Within ML-r²SCAN with HSE06 band edges, TaIr on 3C-SiC(001) (remark: this method failed a lab check) is found to have an electron barrier of 0.66 eV.
La4Rh3 on Si(110), with segregated N was studied in ML-r²SCAN with HSE06 band edges (remark: this method failed a lab check), where its electron barrier equals 0.48 eV.